ML-r²SCAN predicts that the (011) surface of Sc2Ca3Ge4 (P21/c) has a S adsorption energy (r2SCAN) of -2.91 eV.